Machine-learning estimates, not calculations

SnO2 in P42/mnm, mobile interstitial Si, q = 0, rutile; ML-HSE06; hopping barrier for long-range diffusion 0.81 eV
monoclinic HfO2, Li_i interstitial beside a Be_i interstitial; ML-predicted HSE06 (remark: shallow levels aren't counted); +1/-1 level, VBM-referenced 5.15 eV
Al2O3, Te_O–V_O pair [+2], corundum; ML-estimated r2SCAN; rate-limiting migration barrier 3.4 eV
monoclinic ZrO2, C on O's site next to interstitial Na; surrogate HSE06 (remark: shallow levels aren't counted); distance of the +5/+4 level below the conduction band 2.5 eV